Estimated by a model fitted to DFT

Crystal & Symmetry & Case & Theory & Binding energy (positive if they attract) (W_Hf(-3) + Li_i(+1) → W_Hf–Li_i(-2)) [eV] \\
\hline
o-HfO2 & Pca21 & W_Hf substitution next to interstitial Li & surrogate HSE06 & 1.24 \\